Surrogate-model predictions for possibly hypothetical materials.

ML-r²SCAN run on SnCu6Mn [C2/m] finished: Curie Weiss temperature = 153 K